Surrogate-model predictions

Compound, Symmetry, Case, Method, Remark, Result
wurtzite AlN, -, N–Fe complex (Nᵢ–Fe_Al), surrogate HSE06, -, "E_bind (Fe_Al⁰ + Nᵢ¹⁺ -> (Fe_Al-Nᵢ)¹⁺, > 0 is attractive) 0.63 eV"
β-Si₃N₄, -, S–B complex (S_N–B_Si), estimated HSE06, -, "E_bind (n-type limit, E_F = E_c, > 0 is attractive) -0.14 eV"
polar orthorhombic HfO₂, "Pca2₁, No. 29", Se–C complex (Se_O–C_O), estimated HSE06, shallow levels aren't counted, transition level ε(6+/4+) measured from the VBM 2.54 eV
HfZrO₄ (hafnium zirconium oxide), "Pc, No. 7", "K–Ga complex (Kᵢ–Ga_Zr), ordered alloy", ML-predicted HSE06, shallow levels aren't counted, transition level ε(1+/0) measured from the VBM 0.65 eV
rutile SnO₂, -, Sc–C complex (Sc_Sn–C_O), estimated HSE06, -, "E_bind (C_O⁶⁺ + Sc_Sn¹⁻ -> (C_O-Sc_Sn)⁵⁺, > 0 is attractive) 3.74 eV"
Ge-I, -, Na–C complex (Naᵢ–C_Ge), surrogate HSE06, -, "E_bind (neutral defects, > 0 is attractive) -0.13 eV"
α-quartz SiO₂, -, Na–F complex (Naᵢ–Fᵢ), ML-predicted HSE06, shallow levels aren't counted, transition level ε(1+/0) measured from the VBM 0.89 eV
monoclinic ZrO₂, -, zirconium–oxygen divacancy (V_Zr–V_O), ML-predicted HSE06, -, "E_bind (E_F = E_v + E_g/2, > 0 is attractive) 3.08 eV"
cubic diamond (C), -, Te–B complex (Te_C–B_C), surrogate HSE06, shallow levels aren't counted, acceptor ionization energy (0/1−) 4.54 eV
4H-SiC, P63mc, Sc on Si's site next to interstitial Mn, surrogate HSE06, -, "E_bind (neutral defects, > 0 is attractive) 2.68 eV"
alpha-Al₂O₃, -, N–Fe complex (N_O–Fe_Al), ML-estimated HSE06, shallow levels aren't counted, donor ionization energy (1+/0) 6.64 eV
zinc blende ZnTe, -, "migration of the In interstitial, singly positive", surrogate HSE06, -, migration barrier 1.06 eV